monoclinic Sn(NO3)2 [P2_1/c], for T = 300 K
functional: ML-r2SCAN+rVV10
heat capacity weighted anharmonic linewidth percent of frequency: 7.14

triclinic Sr6AlMn(GaO3)6 [P-1]
functional: ML-r2SCAN+U
Debye temperature of the mean phonon frequency: 642 K

orthorhombic Ca2SbN3 [Cmce], for T = 300 K
functional: ML-r2SCAN meta-GGA
frequency below which heat is carried (90%): 242 cm-1

triclinic C22H10Cl6 [P-1]
functional: ML-r2SCAN+rVV10
electron mass (along c): 2.28 m_e